crystal, space group, case, method, remark, result
Ba14VSb22Au9, Ima2, -, ML-r²SCAN+rVV10, -, predicted band gap 0.00 eV
SnSi2O6, C2/c, -, ML-r2SCAN meta-GGA, without LO-TO splitting, top optical phonon 1112 cm⁻¹
"a-Hf–B–O–N (26.9 at.% Hf, 11.5 at.% B, 42.5 at.% O and 19.1 at.% N)", -, -, ML-r²SCAN+rVV10, a learned potential made the glass, formation energy -2.77 eV/atom
"AlP0.4375As0.5625/Al0.0625Ga0.9375As0.75Sb0.25, coherently strained to (001)-oriented GaAs", -, -, ML-HSE06 + spin-orbit coupling, this method failed a lab check, hole barrier from the first layer into the second -1.10 eV
crystalline LuMo on amorphous ZrO2 with 2 O/nm² between them, -, -, ML-r2SCAN meta-GGA, a learned potential made the glass, unrelaxed work of separation 4.49 J/m²
CuSc3O6 (20-21), #162, from the bulk band edges, ML-HSE06 hybrid DFT, -, ionization potential 7.40 eV
LaZrO2N, Pnma, -, ML-r2SCAN meta-GGA, -, electronic permittivity by r2SCAN 6.34
K2ScF5, #12, -, ML-PBEsol+U, -, electronic permittivity 2.09
bismuth orthoarsenate, #14, -, ML-r2SCAN meta-GGA, -, static permittivity 40.7
SnSe monolayer/TaS2 interface, -, -, ML-r²SCAN+rVV10, -, unrelaxed work of separation 0.45 J/m²
ZrS2 monolayer/NiSi2 (111) interface, -, -, ML-r²SCAN+rVV10, -, unrelaxed work of separation 0.72 J/m²
a-TiNiN (atomic ratio Ti:Ni:N = 53:21:26), -, -, ML-r2SCAN meta-GGA, a learned potential made the glass, density 5.62 g/cm³